A neutral Mg vacancy in MgAl9ZrO15(BO3) (P6_3/m) (magnesium-rich environment) was studied in ML-DFT (r2SCAN), where its E_form equals 9.32 eV.